Estimated by a model fitted to DFT

Within surrogate r²SCAN+rVV10, R-3 CaPtF6(01-12) on Pnna BiTaO4(010) is found to have an interface separation energy of 0.28 J m-2.
Within surrogate r²SCAN+rVV10, Ti3Al(20-21) on a Co2FeAl(110) substrate is found to have an interface separation energy of 4.61 J m-2.
Within surrogate r²SCAN+rVV10, TaAs(103) on a TiSi2(010) (Cmcm) substrate is found to have an interface separation energy of 2.59 J m-2.
Within surrogate r²SCAN+rVV10, Ba2PCl(10-14) on a SnO2(110) substrate is found to have an interface separation energy of 1.45 J m-2.
a La(111)/CoSi2(110) stack was studied in surrogate r²SCAN+rVV10 (remark: this method has passed no lab check, and failed one on pairs that react), where its work of interfacial separation per unit area equals 3.12 J m-2.
Within surrogate r²SCAN+rVV10, Mo2GaC(10-12) on a W2C(101) substrate is found to have an interface separation energy of 4.77 J m-2.
P63/mmc Nb4AlC3(0001) on Cmcm BaPdS2(110) was studied in surrogate r²SCAN+rVV10 (remark: this method failed a lab check: work of separation), where its interface separation energy equals 2.58 J m-2.
TiN(100) on a TaN(10-10) (P-6m2) substrate was studied in surrogate r²SCAN+rVV10, where its interface separation energy equals 3.39 J m-2.